formula  space group  system  functional  anharmonic phonon line width in % of frequency (heat-capacity-weighted average)
AgZnBP2O8  #2  T = 300 K  ML-r2SCAN meta-GGA  4.2
W4O5(PO4)4  P1  at 300 K  ML-r2SCAN+U  2.6
KLiNdNbO5  #2  T = 300 K  ML-r2SCAN meta-GGA  3.9
Na2Zr6O13  #12  T = 300 K  ML-r2SCAN meta-GGA  4.7
La2Ce2O7  Fd-3m  at 300 K  ML-r2SCAN meta-GGA  3.9
LuTiB3O8  #12  T = 300 K  ML-r2SCAN meta-GGA  1.6
BaMnS3  #62  T = 300 K  ML-r2SCAN meta-GGA  1.9
Br-sodalite Na4Al3Si3O12Br  -  T = 300 K  ML-r2SCAN meta-GGA  2.2